Estimated by a model fitted to DFT

{"compound": "I4/mmm In(101) on P-3m1 Pd3P2S8(0001)", "method": "ML-estimated r²SCAN+rVV10", "remark": "this method failed a lab check: work of separation", "ideal work of separation (W_sep) [J m⁻²]": 0.3}
{"compound": "P-3m1 TiTe2(0001) on C2/c GdNbO4(110)", "method": "ML-estimated r²SCAN+rVV10", "remark": "this method failed a lab check: work of separation", "ideal work of separation (W_sep) [J m⁻²]": 0.4}